These calculated values have been blurred a little, so none is exact.

Checked the approximate dielectric-dependent hybrid + spin-orbit coupling CBO (β-In0.25Ga1.75O3 − β-Al0.75In0.5Ga0.75O3) for the interface of β-Al0.75In0.5Ga0.75O3 with β-(InxGa1−x)2O3 (x = 0.125) on a (010) β-In0.25Ga1.75O3 substrate and got about -0.35 eV.
Result for R-3m BaSiF6(11-20) on R-3m RbDyO2(0001) (remark: 4f levels left out), approximate r2SCAN+rVV10 with HSE06 band edges level, VBO (BaSiF6 − RbDyO2): -7.94 eV.
Applied to antimonene on BiOBr (remark: unreliable, as it has next to no gap), approximate r2SCAN+rVV10 with HSE06 band edges gives the CBO (antimonene − BiOBr) as 1.25 eV.
The approximate r2SCAN number for the activation barrier for 3D migration (upper bound) of migration of the Li interstitial in ZrSiO4 (No. 141, zircon-type, 1+ charge state) is about 1.74 eV.
